Ag3InB2Se6 (I-4), Se vacancy by ML-DD-RSH-CAM (remark: further charges may be stable) => acceptor ionization energy (0/-) 1.84 eV
chalcopyrite ZnSiN2, Si_N center by ML-HSE (remark: further charges may be stable) => acceptor ionization energy (0/-) 2.90 eV
Ag3PS4 (I-42m), Ag vacancy by ML-HSE (remark: further charges may be stable) => acceptor ionization energy (0/-) 0.08 eV
Ba3As4 (barium arsenide) (No. 43), O_As center by ML-r2SCAN+rVV10 with HSE06 band edges (remark: further charges may be stable) => acceptor ionization energy (0/-) 0.56 eV
Bi2 O2 Se3 Sr2 (No. 12), Li_Sr center by ML-r2SCAN with HSE06 band edges (remark: further charges may be stable) => acceptor ionization energy (0/-) 0.00 eV
LaMg2NbN4 (lanthanum magnesium niobium nitride) (No. 31), Co_Mg center by ML-r2SCAN with HSE06 band edges (remark: further charges may be stable) => acceptor ionization energy (0/-) 2.83 eV
GeIrSe (P21), O on Se's site by ML-r2SCAN with HSE06 band edges (remark: further charges may be stable) => acceptor ionization energy (0/-) 1.13 eV
Be1 N2 P1 (No. 33), V_N center by ML-r2SCAN with HSE06 band edges (remark: further charges may be stable) => acceptor ionization energy (0/-) 3.53 eV
Nb4GaFe3O16 (R-3m), Nb vacancy by ML-HSE (remark: further charges may be stable) => acceptor ionization energy (0/-) 1.44 eV
BaSnRu3O9 (P-6c2), Al on Sn's site by ML-HSE (remark: further charges may be stable) => acceptor ionization energy (0/-) 0.45 eV
BiPtF7 (P21/c), S on F's site by ML-HSE (remark: further charges may be stable) => acceptor ionization energy (0/-) 2.94 eV
CaPdP2O7 (Imma), Li on Ca's site by ML-HSE (remark: further charges may be stable) => acceptor ionization energy (0/-) 0.12 eV